According to ML-r2SCAN+rVV10, monoclinic BeI4NaRb [P21/m] has a density ρ of 4.09 g/cm^3.
At the ML-DFT-r2SCAN level, ZrAl5CdIn3Ag2 [P1] shows a density ρ of 6.24 g/cm^3.
At the ML-DFT-r2SCAN level, Fe3ZnBe2V2Se8 [P-4] shows a density ρ of 4.94 g/cm^3.
At the ML-DFT-r2SCAN level, triclinic LiPd72Si23 [P1] shows a density ρ of 10.0 g/cm^3.
According to ML-r2SCAN+rVV10, cubic LiO4Sc3 [Pm-3m] has a density ρ of 4.09 g/cm^3.
According to ML-DFT-r2SCAN, orthorhombic MoNbRu [Imma] has a density ρ of 10.0 g/cm^3.
According to ML-r2SCAN+rVV10, Na3Ca2NpTe6 [C2/m] has a density ρ of 5.10 g/cm^3.
According to ML-DFT-r2SCAN, orthorhombic Bi3Pa5 [Pnma] has a density ρ of 13.6 g/cm^3.